Estimates for ideal, clean interfaces

With ML-predicted r2SCAN+rVV10, we obtain for Na(110) in contact with BaO(110) (remark: this method failed a lab check: a work of adhesion's change between two substrates) an interfacial work of separation of 0.61 J m⁻². With ML-predicted r2SCAN+rVV10, we obtain for La2O2Se(0001) [P-3m1]/Zr2N2S(0001) [P63/mmc] an interfacial work of separation of 1.45 J m⁻². Calculations on MoS2(0001) [P63/mmc]/AlInN2(110) [Pmc21] [wurtzite (10-10)] with ML-predicted r2SCAN+rVV10 yield an interfacial work of separation of 0.64 J m⁻². With ML-predicted r2SCAN+rVV10, we obtain for NdTe(100) [Fm-3m]/Nd2O3(0001) [P-3m1] (remark: this method failed a lab check: work of separation) an interfacial work of separation of 0.94 J m⁻². With ML-predicted r2SCAN+rVV10, we obtain for I4/m Ta4N5(100) on P-3m1 SrMg2As2(10-11) (remark: this method failed a lab check: work of separation) an interfacial work of separation of 1.3 J m⁻². With ML-predicted r2SCAN+rVV10, we obtain for V(100) [Im-3m]/AgGaSe2(101) [I-42d] (remark: this method failed a lab check: work of separation) an interfacial work of separation of 2.75 J m⁻². With ML-predicted r2SCAN+rVV10, we obtain for Cu2ZnGeSe4(001) [I-42m]/K2HgO2(001) [I4/mmm] an interfacial work of separation of 0.54 J m⁻². Calculations on ZrPtGe(101) [Pnma]/Ca(100) [Fm-3m] with ML-predicted r2SCAN+rVV10 yield an interfacial work of separation of 2.35 J m⁻². Calculations on PdTe(0001) [P63/mmc]/BaS3(001) [P-421m] with ML-predicted r2SCAN+rVV10 (remark: this method failed a lab check: work of separation) yield an interfacial work of separation of 0.93 J m⁻². With ML-predicted r2SCAN+rVV10, we obtain for MgGeO3(110) [C2/c]/AlP(110) [F-43m] an interfacial work of separation of 0.72 J m⁻². Calculations on ZnSnP2(100) [I-42d]/PdSe(001) [P42/mbc] with ML-predicted r2SCAN+rVV10 yield an interfacial work of separation of 1.09 J m⁻². Calculations on GaN(111)B [F-43m]/B6As(0001) [R-3m] with ML-predicted r2SCAN+rVV10 yield an interfacial work of separation of 5.34 J m⁻².